Sn<sub>6</sub>CoSr<sub>2</sub> [Amm2, orthorhombic] by ML-r2SCAN → ratio of absorption cross-section to particle volume for a small sphere suspended in water at wavelengths of 400 to 700 nm 16.0 μm²/μm³
IrCoGe<sub>2</sub> [P2<sub>1</sub>/m, monoclinic] by ML-r2SCAN → lowest plasmon excitation energy 20.8 eV
Y<sub>2</sub>SrSi<sub>2</sub> [P4/mbm, tetragonal] by ML-r2SCAN → N(E<sub>F</sub>) 0.384 per eV per atom
InAu<sub>8</sub>Li<sub>2</sub> [C2/m, monoclinic] by ML-r2SCAN → ratio of absorption cross-section to particle volume for a small sphere suspended in water at wavelengths of 700 to 1350 nm 2.16 μm²/μm³
Zn<sub>3</sub>Rh<sub>2</sub>Zr [P6/mmm, hexagonal] by ML-r2SCAN → Young's modulus of elasticity 150 GPa
ZnSn7GeW3 [R-3m] by ML-r2SCAN → vib. free energy (298 K) -44 meV/atom
La2AgLiO2Te2 [P-4m2] by ML-r2SCAN → vib. free energy (200 K) 7.0 meV/atom
Bi<sub>2</sub>Mg<sub>5</sub>O<sub>8</sub> [I4/mmm, tetragonal] by ML-r2SCAN+U → ρ<sub>calc</sub> 6.07 g/cm³
MnVTi [P-3m1, trigonal] by ML-r2SCAN → L* 79.7
Mg<sub>2</sub>SrAs<sub>2</sub> [P-3m1, trigonal] by ML-r2SCAN+rVV10 → electron effective mass along c 1.35 m_0
C<sub>12</sub>H<sub>40</sub>As<sub>2</sub>Mn<sub>3</sub>N<sub>8</sub>O<sub>8</sub> [P-1, triclinic] by ML-r2SCAN+rVV10 → magnetic ordering temperature in the mean-field approximation 76 K
Ca<sub>6</sub>La<sub>2</sub>As<sub>8</sub>IrRh<sub>3</sub> [P6<sub>3</sub>/mmc, hexagonal] by ML-r2SCAN → volume per atom 22.8 A^3/atom
rubidium silicide (RbSi) [P-43n, cubic] by ML-r2SCAN → estimated ∂E<sub>g</sub>/∂(ln V) -2.70 eV
Ti4PdZn [P6/mmm] by ML-r2SCAN → density of states at the Fermi level 0.74 per eV per atom
YAu4Zn3 [R-3m] by ML-r2SCAN → bulk modulus B 104 GPa
Pt<sub>3</sub>PdHf<sub>4</sub> [Pm, monoclinic] by ML-r2SCAN → 66 component of the elastic stiffness tensor in Voigt notation 82.2 GPa